Properties predicted by machine learning for real and hypothetical materials (not first-principles results):

amorphous Te0.6Si0.3S0.06Sb0.04 was studied in ML-r2SCAN+rVV10 (remark: a learned potential made the glass), where its Young's modulus equals 16.4 GPa.

amorphous Fe47B43Si10 was studied in ML-r2SCAN (remark: a learned potential made the glass; the modulus is about 15% above a fully relaxed glass's), where its Young's modulus equals 225 GPa.

amorphous Si0.81W0.1B0.09Ox was studied in ML-r2SCAN+rVV10 (remark: a learned potential made the glass), where its Young's modulus equals 56 GPa.

Within ML-r2SCAN+rVV10, amorphous La82Al18 oxynitride with 24% N (remark: a learned potential made the glass) is found to have a Young's modulus of 78 GPa.

amorphous Ta0.51Bi0.49Ox was studied in ML-r2SCAN+rVV10 (remark: a learned potential made the glass), where its Young's modulus equals 67 GPa.

Within ML-r2SCAN+rVV10, amorphous Ge17Sb7Te76 (remark: a learned potential made the glass) is found to have a Young's modulus of 20.0 GPa.

Within ML-r2SCAN+rVV10, amorphous Ge0.45Ga0.33Ti0.22Ox (remark: a learned potential made the glass) is found to have a Young's modulus of 75 GPa.

Within ML-r2SCAN+rVV10, amorphous Zn0.85Ta0.15Ox (remark: a learned potential made the glass) is found to have a Young's modulus of 91 GPa.

amorphous B68H32 at 2.191 g/cm³ was studied in ML-r2SCAN+rVV10 (remark: a learned potential made the glass), where its Young's modulus equals 291 GPa.

Within ML-r2SCAN+rVV10, amorphous Al0.73H0.27 (ρ = 1.885 g/cm³) (remark: a learned potential made the glass) is found to have a Young's modulus of 71 GPa.

Within ML-r2SCAN+rVV10, amorphous B35Te65 (remark: a learned potential made the glass) is found to have a Young's modulus of 25.6 GPa.

amorphous Zn53Al47 oxide was studied in ML-r2SCAN+rVV10 (remark: a learned potential made the glass), where its Young's modulus equals 110 GPa.